Machine-learning estimates, not calculations

We ran estimated r2SCAN+rVV10 on the Al(100)/LiC(101) interface (remark: this method failed a lab check: work of separation) and found that its W_sep is 0.4 J/m². When R-3m Bi4Te3(10-14) on R-3m RbNdSe2(0001) is calculated with estimated r2SCAN+rVV10, the W_sep is 0.4 J/m². When the ScSi(010)/Y2BiO2(001) interface is calculated with estimated r2SCAN+rVV10, the W_sep is 1.7 J/m². We ran estimated r2SCAN+rVV10 on the Pb2ZrTiO6(100) [perovskite (110)]/GaAs(100) interface and found that its W_sep is 1.5 J/m². When the ZnO(11-20)/cubic GaN(110) interface is calculated with estimated r2SCAN+rVV10, the W_sep is 2 J/m². We ran estimated r2SCAN+rVV10 on P213 PdGa(110) on F-43m LiZnN(110) (remark: this method failed a lab check: work of separation) and found that its W_sep is 2 J/m². We ran estimated r2SCAN+rVV10 on Fd-3m MgCu2(111) on Cmce Ga(111) and found that its W_sep is 2.6 J/m². When the HfTe3(001)/Li2S(111) interface is calculated with estimated r2SCAN+rVV10 (remark: this method failed a lab check: work of separation), the W_sep is 0.3 J/m².